Surrogate-model predictions

ML-r²SCAN+rVV10 run on Im-3m W(110) on I4/mcm Cr5B3(101) finished: work of separation W_sep = 5.9 J/m^2
ML-r²SCAN+rVV10 run on Fm3̄m Au(100)/P2₁3 RuSi(100) interface (remark: this method failed a lab check: work of separation) finished: work of separation W_sep = 2.7 J/m^2
ML-r²SCAN+rVV10 run on P6422 TaSi2(10-11) on R-3m Pt2Te3(0001) finished: work of separation W_sep = 1 J/m^2
ML-r²SCAN+rVV10 run on Fm-3m HoS(100) on R-3m Sr2NBr(0001) (remark: this method failed a lab check: work of separation) finished: work of separation W_sep = 0.4 J/m^2
ML-r²SCAN+rVV10 run on Pm3̄m YbIn(100)/P4/nmm BaZrN₂(001) interface (remark: this method failed a lab check: work of separation) finished: work of separation W_sep = 1.1 J/m^2
ML-r²SCAN+rVV10 run on Fm-3m TiC(100) on P42/mnm CoF2(101) (remark: this method failed a lab check: work of separation) finished: work of separation W_sep = 1.1 J/m^2
ML-r²SCAN+rVV10 run on Cmcm CaTi2O4(001) on Pm-3m YAg(110) finished: work of separation W_sep = 1.9 J/m^2
ML-r²SCAN+rVV10 run on I4₁md TaP(001)/Pnma BaI₂(100) interface (remark: this method failed a lab check: work of separation) finished: work of separation W_sep = 1 J/m^2
ML-r²SCAN+rVV10 run on Fd-3m LuIr2(100) on Fm-3m ZrB12(100) finished: work of separation W_sep = 4.9 J/m^2
ML-r²SCAN+rVV10 run on Pm3̄m TiIr₃(110)/P2₁/c LaTaO₄(001) interface (remark: this method failed a lab check: work of separation) finished: work of separation W_sep = 2 J/m^2
ML-r²SCAN+rVV10 run on P4/mbm Nb3B2(110) on R32 Ni3S2(21-31) finished: work of separation W_sep = 3.7 J/m^2
ML-r²SCAN+rVV10 run on P6₃/mmc La(0001)/Fm3̄m KCl(100) interface (remark: this method failed a lab check: work of separation) finished: work of separation W_sep = 0.4 J/m^2
ML-r²SCAN+rVV10 run on P-3m1 Sb2Te(0001) on Cmcm CsCuO(010) (remark: this method failed a lab check: work of separation) finished: work of separation W_sep = 0.3 J/m^2
ML-r²SCAN+rVV10 run on P4/mmm MnPd(001)/Fd3̄m Ti₂C(100) interface finished: work of separation W_sep = 3.3 J/m^2
ML-r²SCAN+rVV10 run on P2₁/m Nb₂Se₃(101̄)/P4/nmm BaHI(001) interface (remark: this method failed a lab check: work of separation) finished: work of separation W_sep = 0.3 J/m^2
ML-r²SCAN+rVV10 run on Pm3̄m PdCu₃(100)/P6₃/mmc YCuO₂(101̄0) interface (remark: this method failed a lab check: work of separation) finished: work of separation W_sep = 1.4 J/m^2
ML-r²SCAN+rVV10 run on P4₂/mnm IrO₂(100)/I4̄2d ZnSnSb₂(110) interface (remark: this method failed a lab check: work of separation) finished: work of separation W_sep = 2 J/m^2
ML-r²SCAN+rVV10 run on C2/c Ta₆S(100)/P2/c ScNbO₄(110) interface (remark: this method failed a lab check: work of separation) finished: work of separation W_sep = 2.1 J/m^2
ML-r²SCAN+rVV10 run on Fd3̄m LiGa(111)/Cmcm Y₃Ge₄(001) interface finished: work of separation W_sep = 1.5 J/m^2
ML-r²SCAN+rVV10 run on Pm3̄m ErMg(110)/P6/mmm LaCu₂(101̄1) interface finished: work of separation W_sep = 2.1 J/m^2
ML-r²SCAN+rVV10 run on Fm3̄m Ir(100)/Fd3̄m Ge(111) interface (remark: this method failed a lab check: work of separation) finished: work of separation W_sep = 3.7 J/m^2
ML-r²SCAN+rVV10 run on I4/mcm Co₂B(110)/I4/mmm NbGa₃(101) interface finished: work of separation W_sep = 4.2 J/m^2
ML-r²SCAN+rVV10 run on Fd3̄m ZnGa₂O₄(110)/Pbcn Rh₂S₃(001) interface finished: work of separation W_sep = 1.4 J/m^2
ML-r²SCAN+rVV10 run on P21212 Pd7Se4(010) on Pnna GeAsSe(001) (remark: this method failed a lab check: work of separation) finished: work of separation W_sep = 0.9 J/m^2
ML-r²SCAN+rVV10 run on I4₁md NbAs(101)/I4₁/amd MoB(001) interface finished: work of separation W_sep = 3.2 J/m^2
ML-r²SCAN+rVV10 run on P-3m1 Sb2Te(0001) on Pmmn TaNi3(001) finished: work of separation W_sep = 2.4 J/m^2
ML-r²SCAN+rVV10 run on Fm3̄m Ir₂P(100)/I4̄ Zr₃Te(110) interface finished: work of separation W_sep = 6.2 J/m^2
ML-r²SCAN+rVV10 run on I4/mmm In(101)/Ibam Ba₂ZnBi₂(110) interface (remark: this method failed a lab check: work of separation) finished: work of separation W_sep = 0.8 J/m^2
ML-r²SCAN+rVV10 run on P3̄m1 PtSe₂(0001)/P4̄m2 InGaP₂(100) [zincblende (110)] interface (remark: this method failed a lab check: work of separation) finished: work of separation W_sep = 0.3 J/m^2
ML-r²SCAN+rVV10 run on Fd-3m ScNi2(100) on P213 RhSi(111) finished: work of separation W_sep = 4.2 J/m^2
ML-r²SCAN+rVV10 run on Nb(110) on MgCO3(10−14) (calcite structure) (remark: this method failed a lab check: a work of adhesion's change between two substrates) finished: work of separation W_sep = 0.7 J/m^2
ML-r²SCAN+rVV10 run on TiSi₂(010) (C49 structure)–Na(110) interface (remark: this method has passed no lab check, and failed one on pairs that react) finished: work of separation W_sep = 1.2 J/m^2